Machine-learning estimates, not calculations

## Pb(111) on ThO2(110) (fluorite structure)
estimated r2SCAN+rVV10 results
remark: this method failed a lab check: a work of adhesion's change between two substrates
interfacial work of separation: 0.58 J m⁻²